Estimated by a model fitted to DFT

Within ML-DFT-HSE06, Zr on Al's site next to interstitial Mn in wurtzite AlN in P63mc (remark: shallow levels aren't counted) is found to have a transition level below conduction band (+2/+1) of 3.11 eV. Within ML-estimated DFT-HSE06, a complex of Ta replacing Hf and In replacing Zr (Ta$_\text{Hf}$–In$_\text{Zr}$) in HZO in Pc, monoclinic (modeled as an ordered alloy) (remark: shallow levels aren't counted) is found to have a transition level above valence band (+1/0) of 0.51 eV. A complex of Zn replacing Si and Lu replacing Hf (Zn$_\text{Si}$–Lu$_\text{Hf}$) in zircon-type hafnium silicate was studied in ML-DFT-HSE06, where its binding energy (positive if they attract) (Lu_Hf(-1) + Zn_Si(+1) → Lu_Hf–Zn_Si(0)) equals 0.58 eV. P on Hf's site next to a vacancy of O in HfO2 in Pca21 was studied in ML-predicted DFT-HSE06, where its binding energy (positive if they attract) (P_Hf(-3) + v_O(-2) → P_Hf–v_O(-5)) equals 1.46 eV. Cl diffusing interstitially in bulk 2H-tungsten disulfide (+1 charge state) was studied in estimated DFT-r2SCAN, where its migration barrier equals 0.86 eV. Within ML-DFT-HSE06, B on Zn's site next to In on Zn's site in zinc-blende ZnSe in F-43m (remark: shallow levels aren't counted) is found to have a transition level above valence band (+2/0) of 2.04 eV. As diffusing interstitially in tetragonal zirconia (+5 charge state) was studied in ML-estimated DFT-r2SCAN, where its migration barrier equals 2.57 eV. Mn diffusing interstitially in wurtzite gallium nitride (+1 charge state) was studied in surrogate DFT-r2SCAN, where its migration barrier equals 1.22 eV. Within estimated DFT-HSE06, a complex of In replacing Si and F replacing O (In$_\text{Si}$–F$_\text{O}$) in sinoite (disilicon dinitride oxide) is found to have a binding energy (positive if they attract) (F_O(-1) + In_Si(-1) → F_O–In_Si(-2)) of 0.1 eV. A complex of a Cr interstitial and a substitutional vanadium atom in diamond (carbon) was studied in surrogate DFT-HSE06, where its binding energy (positive if they attract) (vanadium_C(+1) + Cr_i(+2) → vanadium_C–Cr_i(+3)) equals -0.29 eV. Zr diffusing interstitially in θ-alumina (neutral) was studied in ML-estimated DFT-r2SCAN, where its migration barrier equals 0.82 eV. A complex of a Li interstitial and a vacant O site (Li$_\text{i}$–Va$_\text{O}$) in wurtzite zinc oxide in P6$_3$mc, hexagonal was studied in ML-predicted DFT-HSE06 (remark: shallow levels aren't counted), where its transition level below conduction band (+3/+1) equals 1.39 eV. Ba on In's site next to Zn on In's site in zinc-blende InP in F-43m was studied in ML-estimated DFT-HSE06, where its binding energy (positive if they attract) (Ba_In(-1) + Zn_In(-1) → Ba_In–Zn_In(-2)) equals -0.1 eV. Within ML-DFT-HSE06, a complex of a Cr interstitial and K replacing La (Cr$_\text{i}$–K$_\text{La}$) in hexagonal lanthanum oxide in P$\bar{3}$m1, trigonal is found to have a binding energy (positive if they attract) (K_La(-2) + Cr_i(-1) → K_La–Cr_i(-3)) of 0.04 eV. Al on In's site next to interstitial vanadium (V, which isn't a vacancy) in CuAu-I ordered InGaAs2 in P-4m2 (an ordered alloy) was studied in ML-DFT-HSE06, where its binding energy (positive if they attract) (between neutral defects) equals 0.13 eV. Ta diffusing interstitially in fluorite-type calcium fluoride (+2 charge state) was studied in ML-predicted DFT-HSE06, where its migration barrier equals 2.15 eV.